Machine-learning estimates, not calculations

Calculations on C_{Ge}–Sb_{Ge} in germanium with ML-predicted hybrid DFT (HSE06) (remark: shallow levels aren't counted) yield a (+/0) defect level above the top of the valence band of 0.64 eV.

Calculations on Zr_{In}–Cr_{i} in indium phosphide with ML-hybrid DFT (HSE06) (remark: shallow levels aren't counted) yield a (3+/2+) defect level above the top of the valence band of 0.07 eV.